Surrogate-model predictions

When a SmRh (111) (Pm-3m)/WSe$_{2}$ (0001) (P6$_{3}$/mmc) stack is calculated with ML-predicted r²SCAN+rVV10 (remark: this method failed a lab check: work of separation), the ideal work of separation is 1.16 J/m².
We ran ML-predicted r²SCAN+rVV10 on P-4m2 AlGaAs2(001) [zincblende (100)] on I4/mcm AgAuF4(100) and found that its ideal work of separation is 1.19 J/m².
When Sr(111) on MoO2(100) (tugarinovite structure) is calculated with ML-predicted r²SCAN+rVV10 (remark: this method has passed no lab check, and failed one on pairs that react), the ideal work of separation is 2.13 J/m².
We ran ML-predicted r²SCAN+rVV10 on a Ti$_{2}$N (111) (P4$_{2}$/mnm)/LaVO$_{4}$ (010) (P2$_{1}$/c) stack (remark: this method failed a lab check: work of separation) and found that its ideal work of separation is 2.53 J/m².
We ran ML-predicted r²SCAN+rVV10 on a Nb$_{4}$AlC$_{3}$ (0001) (P6$_{3}$/mmc)/ScPt$_{3}$ (110) (Pm-3m) stack and found that its ideal work of separation is 5.33 J/m².
When Fm-3m Mg2Si(110) on Cc Cu2GeSe3(010) is calculated with ML-predicted r²SCAN+rVV10, the ideal work of separation is 1.3 J/m².
We ran ML-predicted r²SCAN+rVV10 on a Sn (100) (I4$_{1}$/amd)/Fe$_{2}$B (101) (I4/mcm) stack and found that its ideal work of separation is 2.53 J/m².
When a TaSi$_{2}$ (10-11) (P6$_{4}$22)/Pb (100) (Fm-3m) stack is calculated with ML-predicted r²SCAN+rVV10, the ideal work of separation is 1.54 J/m².